These calculated values have been blurred a little, so none is exact

ordered Hf$_{0.5}$Zr$_{0.5}$O$_2$ [Pc, No. 7], aluminum-tungsten pair (Al$_\text{Zr}$–W$_\text{Hf}$), ordered alloy phase by approximate HSE06 hybrid DFT → triple acceptor level (2−/3−) below E$_c$ 0.5 eV